crystal & symmetry & system & functional & remark & result \\
\hline
ScAg2Ir2PdSe4S4 & C2 & - & ML-r2SCAN meta-GGA & - & shear modulus 22.4 GPa \\
I-4 ZnAl2Se4(100) on R-3c Al2O3(11-23) & - & - & ML-r2SCAN+rVV10 with HSE06 band edges & - & valence offset (film less substrate) 0.17 eV \\
rhombohedral Al$_{6}$C$_{3}$P$_{2}$ & R$\bar{3}$m & at 300 K & ML-r2SCAN meta-GGA & - & isotopically pure lattice thermal conductivity 24.4 W/(m K) \\
Co (0001) in contact with B-terminated aluminium diboride-type NbB$_{2}$ (0001) & - & - & ML-r2SCAN+rVV10 & this method failed a lab check & work of separation 4.35 J/m² \\
tetragonal Mg$_{2}$B & I4/mcm & migration of the magnesium vacancy, path: the easiest & ML-r2SCAN on a learned potential's paths & - & migration barrier 0.39 eV \\
K/AlGaN$_{2}$ (0001) contact & - & - & ML-r2SCAN with HSE06 band edges & this method failed a lab check & electron barrier 0.52 eV \\
monoclinic Cs$_{3}$ScF$_{6}$ & P2$_{1}$/c & - & ML-r2SCAN meta-GGA & - & hole mass 22.4 m_e \\
Sr14La2Ge3Os8O21 & I4 & - & ML-HSE06 hybrid DFT & - & predicted band gap 0.16 eV \\
cubic Y$_{2}$SnTe$_{4}$ & Fd$\bar{3}$m & - & ML-r2SCAN+rVV10 & - & formation energy -1.18 eV per atom \\
monolayer WSSe (Se side down) supported on HfN (100) & - & - & ML-r2SCAN+rVV10 with HSE06 band edges & this method failed a lab check & electron barrier 0.36 eV \\
Sc2MgPtO6 & P21/c & Zn on O's site & ML-r2SCAN with HSE06 band edges & further charges may be stable & transition level above valence band (+1/0) 1.95 eV \\
orthorhombic Cs$_{2}$AgF$_{8}$ & Immm & (001) surface & ML-r2SCAN meta-GGA & - & surface energy 0.11 J/m² \\
monolayer antimonene on Co(0001) & - & - & ML-r2SCAN+rVV10 & - & unrelaxed work of separation 1.45 J/m² \\
body-centered cubic Pd & - & migration of the palladium vacancy, path: the easiest & ML-r2SCAN on a learned potential's paths & - & migration barrier 0.88 eV \\
monoclinic RbCuGa$_{2}$Te$_{3}$ & C2/m & temperature: 300 & ML-r2SCAN+rVV10 & - & mean lattice thermal conductivity with one isotope of each element at 300 K by the Boltzmann equation in r2SCAN 0.86 W/(m K) \\
monolayer InSe supported on Bi (0001) & - & - & ML-r2SCAN+rVV10 with HSE06 band edges & this method failed a lab check & electron barrier 0.26 eV \\